| compound | space group | functional | remark | result |
|---|---|---|---|---|
| Au5Ge2La4 | Imm2 | ML-DFT-r2SCAN | - | G 25 GPa |
| amorphous Ta68Ti19Si13 oxide | - | ML-r2SCAN+rVV10 | a learned potential made the glass | Young's modulus 90 GPa |
| Bi6PdRh2 | C2/m | ML-DFT-HSE06 | - | estimated energy gap 0.0 eV |
| CuGaSe4Sn | I-4 | ML-r2SCANh | - | total (electronic + ionic) dielectric constant 11 |
| Ti4P3 contact to ZnSe(110) | - | ML-DFT-r2SCAN | - | interface energy E_int 0.7 J/m^2 |
| P-43m Cu3VS4(110) on F-43m BN(100) | - | ML-r2SCAN+rVV10 with HSE06 band edges | - | valence band offset of Cu3VS4 with respect to BN 0.6 eV |
| Ba2N11V16Zn | I-43m | ML-DFT-r2SCAN | - | bulk modulus B0 181 GPa |
| PbWO4(101)–Pb(001) interface | - | ML-r2SCAN+rVV10 with HSE06 band edges | - | n-type barrier height 1.8 eV |